Machine-learning estimates, not calculations

beta-Si3N4 (space group P63/m), one Fe atom in place of a host Si atom as a nearest neighbour of a single Si vacancy
functional: estimated HSE06
energy released by the reaction Fe_Si(-1) + v_Si(-1) → Fe_Si–v_Si(-2): 0.57 eV

HfO2 (space group Pca21), S on the O sublattice in the first coordination shell of the Ta_Hf substitutional defect
functional: surrogate HSE06
defect-pair binding energy for S_O(0) + Ta_Hf(-4) → S_O–Ta_Hf(-4): 1.04 eV

monoclinic ZrO2, N_O-V_Zr complex
functional: ML-HSE06
pair binding energy at total charge +1: 4.98 eV

Si-I, Pd on Si's site next to interstitial O
functional: ML-HSE06
binding energy (positive if they attract) (between neutral defects): 0.57 eV

HfZrO4 (space group Pc), C replacing an O atom paired with Ti substituting for Zr, an ordered alloy
functional: ML-estimated HSE06
pair binding energy at total charge +2: 1.62 eV

A-type La2O3, complex of a P atom occupying a La site and a Zr atom occupying a La site
functional: ML-estimated HSE06
binding energy (positive if they attract) (Fermi level at the conduction band's bottom): 0.26 eV

zinc-blende InP, single Se atom replacing P adjacent to Sb occupying one In site
functional: surrogate HSE06
binding energy in the neutral charge state: 0.03 eV

α-quartz GeO2 (space group P3121), nearest-neighbor pair of a Li_i interstitial and strontium replacing a germanium atom
functional: ML-HSE06
neutral-state association energy: 4.86 eV